C24H20IrCl4P (I-4) by ML-r2SCAN+rVV10 shifted to the HSE06 gap → refractive index at 589 nm (along c) 1.91